| compound | symmetry | method | density [g/cm³] |
|---|---|---|---|
| ZnThPO4N | P21/c | ML-DFT-r2SCAN | 6.72 |
| Ga2GeO4 | I41md | ML-DFT-HSE06 | 4.44 |
| Sr2Si3TiGa4 | P-4m2, tetragonal | ML-DFT-r2SCAN | 4.71 |
| In27La25O | P1, triclinic | ML-r2SCAN+rVV10 | 7.04 |